Crystal & Method & Remark & Result \\
\hline
two-layer AlGeTe3 & ML-r²SCAN+rVV10 & this method failed a lab check & work of separation 0.249 J/m² \\
InGaAs2 covered by a-LaO1.29N0.14 & ML-r²SCAN with hybrid band edges & a learned potential made the glass; this method failed a lab check & conduction band offset (La1O1.29N0.14 minus InGaAs2) 2.26 eV \\